Estimates for ideal, clean interfaces

Pt₂Si(101) [I4/mmm]/AlB₂(101̄2) [P6/mmm] | ML-predicted r²SCAN+rVV10 | work of separation per unit area: 2.66 J m⁻²
TiSi(001) [Pnma]/GdTaO₄(111̄) [P2/c] | ML-predicted r²SCAN+rVV10 (remark: this method failed a lab check: work of separation) | work of separation per unit area: 1.41 J m⁻²